Estimates from a network trained on simulations for known or invented materials (not calculations).

Formula	Symmetry	Theory	Result
Sb2O5	C2/c	ML-r2SCAN shifted to the HSE06 gap with spin–orbit coupling	α at 589 nm (direct transitions only) 0.6 per μm
La6S3P2Se	C2/m	ML-r2SCAN+rVV10	ε_2 at 3 eV excluding the intraband (Drude) term 3.65
MgBa2Cu2 intermetallic	Fmmm	ML-DFT-r2SCAN	reflectance at the dip 42.0 %
La3NiGeSe7	P1	ML-DFT-r2SCAN	slope of E_g versus pressure -23 meV/GPa